Machine-learning estimates.

[ML-r2SCAN+rVV10 with HSE06 band edges] Cd(10-10)/monolayer PtSe2 junction (remark: this method failed a lab check): electron barrier height = 0.68 eV